Q: What does ML-r²SCAN with HSE06 band edges give for a NbZn₃/ZnO(0001̄) Schottky contact (remark: this method failed a lab check)?
A: The Schottky barrier height for electrons is 0.22 eV.

Task: estimate the ML-r²SCAN with HSE06 band edges result for HfSn on 3C-SiC(001) (remark: this method failed a lab check).
Answer: Schottky barrier height for electrons 0.28 eV

Task: estimate the ML-r²SCAN with HSE06 band edges result for a V₃Rh/AlGaN₂(0001) Schottky contact (remark: this method failed a lab check).
Answer: Schottky barrier height for electrons 0.80 eV

Q: What does ML-r²SCAN with HSE06 band edges give for an Y₅Ge₃/CdTe(110) Schottky contact (remark: this method failed a lab check)?
A: The Schottky barrier height for electrons is -0.17 eV.

Task: estimate the ML-r²SCAN with HSE06 band edges result for a Mo₂N/BAs(110) Schottky contact (remark: this method failed a lab check).
Answer: Schottky barrier height for electrons 1.47 eV

Q: What does ML-r²SCAN with HSE06 band edges give for NbIr on Si(111), with segregated S (remark: this method failed a lab check)?
A: The Schottky barrier height for electrons is 0.48 eV.

Q: What does ML-r²SCAN with HSE06 band edges give for an IrSn₂/Si(110) Schottky contact, with segregated H (remark: this method failed a lab check)?
A: The Schottky barrier height for electrons is 0.65 eV.

Task: estimate the ML-r²SCAN with HSE06 band edges result for an Y₃Au₂/ZnO(101̄0) Schottky contact (remark: this method failed a lab check).
Answer: Schottky barrier height for electrons -0.25 eV

Task: estimate the ML-r²SCAN with HSE06 band edges result for a CaSn₃/Si(001) Schottky contact (remark: this method failed a lab check).
Answer: Schottky barrier height for electrons 0.27 eV

Q: What does ML-r²SCAN with HSE06 band edges give for a Mo₂S₃/GaN(0001̄) Schottky contact (remark: this method failed a lab check)?
A: The Schottky barrier height for electrons is 1.97 eV.

Task: estimate the ML-r²SCAN with HSE06 band edges result for a HfGa₃/Si(001) Schottky contact (remark: this method failed a lab check).
Answer: Schottky barrier height for electrons 0.32 eV

Task: estimate the ML-r²SCAN with HSE06 band edges result for a NO₂/GaN(0001̄) Schottky contact (remark: this method failed a lab check).
Answer: Schottky barrier height for electrons 1.24 eV